Estimates, from a fitted model

# ML-estimated transverse sound velocity [km s⁻¹]; ML-estimated Debye temperature Θ_D [K]
Mg₃Si₂ | 4.51, 536
Ca3.8Nd0.2Bi3 | 1.86, 179
Mg₂Si₀.₄₉Sn₀.₂₅Sb₀.₂₅Bi₀.₀₁ | 3.59, 414
CdSnSb₂ | 1.82, 197
Sr₂MgP₂ | 3.00, 324
TiSbRh | 2.68, 332
Fe6O16VY3 | 3.59, 513
Co₃Cu | 2.88, 422
ZnZrNi₂Sb₂ | 2.58, 310
Tm₂Sc₆Si₂Ge₃O₂₂ | 3.82, 558
GePdSe | 2.40, 298
LuNi₀.₈Co₀.₂Sb | 2.56, 306
NaZnGaTe3 | 1.55, 167
Ba₀.₉₂Ni₄Sb₈.₄₄Sn₃.₅₆ | 2.39, 263
Cu₂.₉Ag₀.₁SbSe₄ | 1.98, 235
Ba₂NdWO₆ | 2.66, 340